Calculated results with some random noise added

[approximate HSE06] 4H-SiC (P63mc), Ge_Si-V_C pair: transition level for +1/0 relative to the VBM = 1.56 eV
[approximate HSE06] C (Fd-3m), complex of an O_C substitution and tin at a carbon site: binding energy for O_C(-1) + Sn_C(0) → O_C–Sn_C(-1) = 3.94 eV
[approximate HSE06] fluorite CaF2, La atom occupying a Ca site beside La on the Ca site: energy of the +1/0 transition above the valence band top = 7.44 eV
[approximate HSE06] α-Al2O3, interstitial O as a nearest neighbour of interstitial H: binding energy for E_F pinned at mid-gap = 1.63 eV
[approximate HSE06] Hf0.5Zr0.5O2 in hafnia's polar orthorhombic form, with Hf and Zr in alternate (001) planes, Sr on the Hf site paired with Ta substituting for Hf (remark: some electrons of Sr_Hf–Ta_Hf(-5) may be the host's own; Sr_Hf–Ta_Hf(-5) may not be converged; some electrons of Ta_Hf(-3) may be the host's own): binding energy associated with Sr_Hf(-2) + Ta_Hf(-3) → Sr_Hf–Ta_Hf(-5) = -0.29 eV
[approximate HSE06] HfO2 (Pca21), Y in place of one Hf atom beside a N_O substitution: neutral-state association energy = 1.31 eV
[approximate HSE06] α-quartz SiO2, C occupying one Si site as a nearest neighbour of Ge occupying one Si site (remark: the host may rearrange around C_Si–Ge_Si(-2); some electrons of C_Si(-2) may be the host's own; the host may rearrange around C_Si(-2)): equilibrium binding energy at the conduction band's bottom = 1.72 eV
[approximate HSE06] bixbyite In2O3, magnesium on the indium site paired with nitrogen at an oxygen site: binding energy (positive if they attract) (Mg_In(-1) + N_O(+2) → Mg_In–N_O(+1)) = 1.25 eV